Surrogate-model predictions

According to estimated r2SCAN+rVV10, TiIr$_3$(100) grown on RbCl(100) (remark: this method failed a lab check: work of separation) has a work of separation per unit area of 0.46 J/m^2.
At the estimated r2SCAN+rVV10 level, the K(110)/MoN(10−11) interface (remark: this method has passed no lab check, and failed one on pairs that react) shows an interface separation energy of 1.09 J/m^2.
At the estimated r2SCAN+rVV10 level, the In(101)/B-ended ScB$_2$(0001) interface (remark: this method has passed no lab check, and failed one on pairs that react) shows an interface separation energy of 2.41 J/m^2.
According to estimated r2SCAN+rVV10, Ibam SiSe2(010) on Cmcm Sr3Sn2O7(100) has a work of separation per unit area of 0.32 J/m^2.
According to estimated r2SCAN+rVV10, Mg(10-10) grown on PtTe$_2$(0001) has a work of separation per unit area of 0.89 J/m^2.
According to estimated r2SCAN+rVV10, TiAl$_3$(001) grown on LaSeF(10-10) (remark: this method failed a lab check: work of separation) has a work of separation per unit area of 0.8 J/m^2.
According to estimated r2SCAN+rVV10, I-4 Zr3Te(100) on P4/nmm PaAs2(001) has a work of separation per unit area of 2.06 J/m^2.
At the estimated r2SCAN+rVV10 level, LaGa$_2$(10-12) grown on K$_2$HgO$_2$(001) (remark: this method failed a lab check: work of separation) shows a work of separation per unit area of 1.5 J/m^2.
According to estimated r2SCAN+rVV10, TiSi$_2$(001) (Fddd) grown on Sr(0001) has a work of separation per unit area of 1.7 J/m^2.
According to estimated r2SCAN+rVV10, In(001) grown on PdGa(100) has a work of separation per unit area of 1.69 J/m^2.
At the estimated r2SCAN+rVV10 level, ferroelectric orthorhombic HfO$_2$(100) grown on MgTe(10-10) shows a work of separation per unit area of 0.46 J/m^2.
At the estimated r2SCAN+rVV10 level, Y$_5$Si$_3$(10-10) grown on Ni$_3$P(110) shows a work of separation per unit area of 3.06 J/m^2.
At the estimated r2SCAN+rVV10 level, Yb(110) grown on Ru(10-11) shows a work of separation per unit area of 2.72 J/m^2.
At the estimated r2SCAN+rVV10 level, P-4m2 InGaSb2(001) [zincblende (100)] on Fm-3m NaCl(100) shows a work of separation per unit area of 0.24 J/m^2.
According to estimated r2SCAN+rVV10, NbAs$_2$(001) grown on NbP(001) has a work of separation per unit area of 4.11 J/m^2.
At the estimated r2SCAN+rVV10 level, LuMg(100) grown on AgGaTe$_2$(101) (remark: this method failed a lab check: work of separation) shows a work of separation per unit area of 2.4 J/m^2.
According to estimated r2SCAN+rVV10, Mo(111) grown on PbTi$_3$O$_7$(001) (remark: this method failed a lab check: work of separation) has a work of separation per unit area of 2.28 J/m^2.
According to estimated r2SCAN+rVV10, I-42m V3S(110) on F-43m DyNiSb(100) (remark: this method failed a lab check: work of separation) has a work of separation per unit area of 2.48 J/m^2.
At the estimated r2SCAN+rVV10 level, Fm-3m TiC(100) on Fm-3m ThN(100) shows a work of separation per unit area of 2.04 J/m^2.
According to estimated r2SCAN+rVV10, Cmcm CaAg(010) on Fm-3m NaCl(100) (remark: this method failed a lab check: work of separation) has a work of separation per unit area of 0.4 J/m^2.
According to estimated r2SCAN+rVV10, Cr(110) grown on Ta$_6$S(100) has a work of separation per unit area of 3.5 J/m^2.
At the estimated r2SCAN+rVV10 level, Ta$_4$AlC$_3$(0001) grown on Er$_2$O$_2$Se(0001) (remark: this method failed a lab check: work of separation) shows a work of separation per unit area of 2.07 J/m^2.
According to estimated r2SCAN+rVV10, Pm-3m Ni3Si(111) on Immm K2PtS2(001) (remark: this method failed a lab check: work of separation) has a work of separation per unit area of 0.57 J/m^2.
According to estimated r2SCAN+rVV10, the Y(0001)/BeO(11−20) interface (remark: this method failed a lab check: a work of adhesion's change between two substrates) has an interface separation energy of 1.2 J/m^2.